Learned estimates of DFT results (not first-principles results).

Calculations on an ordered RaHf0.5Ti0.5O3(211) slab (space group Fm-3m) with ML-DFT-r2SCAN yield an ionization energy of 5.69 eV.
With ML-DFT-r2SCAN, we obtain for amorphous As79Ta21 oxynitride with 37% N (remark: a learned potential made the glass) an estimated gap with tail states of 2.22 eV.
With ML-r2SCAN+rVV10, we obtain for ordered Ga0.5In0.5Ge0.5Si0.5Se (space group R-3m) a bulk modulus of 36.4 GPa.
Calculations on crystalline NbTiC2 on an amorphous SiO2 substrate with ML-DFT-r2SCAN (remark: a learned potential made the glass) yield a unrelaxed work of separation of 0.77 J/m².